Estimated by a model fitted to DFT

baddeleyite-type HfO₂, P_Hf-S_O pair by ML-predicted hybrid DFT (HSE06) -> binding energy (energy cost of separating the pair) for Fermi level at the host's own trapped hole's level 0.14 eV
wurtzite GaN (space group P63mc), Mo on Ga's site next to interstitial Be by ML-estimated hybrid DFT (HSE06) (remark: shallow levels aren't counted) -> (3+/2+) defect level above the top of the valence band 1.28 eV
Cu2O (space group Pn-3m), Sb migration by the interstitial mechanism, cuprite, charge +1 by surrogate DFT (r2SCAN) -> migration barrier 0.49 eV
diamond-cubic Ge (space group Fd3̄m), P_Ge-Liᵢ pair by ML-predicted hybrid DFT (HSE06) -> binding energy (energy cost of separating the pair) for (P_Ge–Liᵢ)⁰ formed from P_Ge¹⁺ + Liᵢ¹⁺ + 2 e⁻ 0.02 eV